Surrogate-model predictions for possibly hypothetical materials

[ML-DFT-r2SCAN] Al₃RhMg₃Si₂ (space group P6̄2m, No. 189): imaginary part of the interband dielectric function at 3 eV = 21.4
[ML-r2SCAN+rVV10 and r2SCAN] In₂Sr₄Se₂S₅ (space group P4/mbm, No. 127): strongest IR peak position = 227 cm⁻¹
[ML-r2SCAN+rVV10] AlGaAg₂S₄ (space group I4̄, No. 82): me* (∥ ab) = 0.220 m_0
[ML-r2SCAN+rVV10 shifted to the HSE06 gap] SrGeS₂ (space group C2/m, No. 12): long-wavelength limit of the optical refractive index n∞ = 2.68
[ML-DFT-r2SCAN] Cu₃As₂O₈ (space group P2₁/c, No. 14): bandgap pressure coefficient αP = -10 meV/GPa
[ML-DFT-r2SCAN] Pt₂Mg₄ScSr (space group Amm2, No. 38): dip reflectivity R_dip = 50.5 %
[ML-r2SCAN+rVV10] Hf₄MgO₉ (space group C2/m, No. 12), neutral oxygen vacancy: total magnetic moment change ΔM upon vacancy formation = 0.000 μB
[ML-DFT-r2SCAN] Ba4Ru3O10 (space group I4/mmm): bulk modulus of elasticity = 146 GPa
[ML-r2SCAN+rVV10] Au₂La₄O (space group Cmce, No. 64): E_coh = 5.29 eV/atom
[ML-DFT-HSE06] Cd₂HgSe₃ (space group Imm2, No. 44): mean atomic volume = 29.3 Å^3/atom
[ML-DFT-HSE06] Ce₃Ni₃B₆MoO₂₁ (space group Pccm, No. 49): estimated minimum vertical gap between the valence and conduction bands = 2.30 eV
[ML-r2SCAN+rVV10] La4SiTe2S (space group P2/m): minimum unscreened plasma frequency = 2.66 eV
[ML-r2SCAN+rVV10] Pb₃Bi₂Cs₉I₉Cl₁₂ (space group P1̄, No. 2): estimated min. direct gap (incl. SOC) = 1.95 eV
[ML-DFT-r2SCAN] Nb₅W₄Sc (space group P4/mmm, No. 123): elastic constant C13 = 130 GPa
[ML-DFT-r2SCAN] CdMgSi₂P₄ (space group I4̄, No. 82): highest polar LO phonon frequency = 512 cm⁻¹
[ML-r2SCAN+rVV10] P4/nmm LiOH(001) on Fd-3m La2Zr2O7(110): potential step due to the interface dipole = -0.97 eV